Predictions of a model fitted to DFT for real and hypothetical materials (not first-principles results):

crystal	space group	theory	remark	result
Ga0.25Al0.75Sb/In0.125Al0.1875Ga0.6875Sb on GaSb(110)	-	ML-HSE06 + SOC	this method failed a lab check	ΔEv (Ga0.25Al0.75Sb relative to In0.125Al0.1875Ga0.6875Sb) -0.29 eV
RhAsS3	P2_1/c	ML-r2SCAN+rVV10	-	B0 41.9 GPa
junction between BiScO3 and Pb0.5Ba0.5HfO3 on a (001) SrTiO3 substrate	-	an ML model of a dielectric-dependent hybrid + SOC	this method failed a lab check	ΔEv (BiScO3 relative to Ba0.5Pb0.5HfO3) 0.36 eV
two-layer AgC2N2H2Te2Cl	-	ML-r2SCAN+rVV10	this method failed a lab check	separation energy per unit area 0.336 J/m²
In4SiSb2Te	I-42m	ML-r2SCAN+rVV10	-	hole mass 0.38 mₑ
AlGa3N4(010) (Cm) [wurtzite (11-20)]/Se(10-10) (P3_121), coincidence cell 2	-	ML-r2SCAN+rVV10 with HSE06 band edges	-	ΔEv (AlGa3N4 relative to Se) -0.83 eV
BiGaTeO6(0001) surface	P312	ML-RPBE	-	E_ads(H) from RPBE 0.01 eV
Ca3Au8Sb3	C2/m	ML-r²SCAN	-	plasma frequency 3.59 eV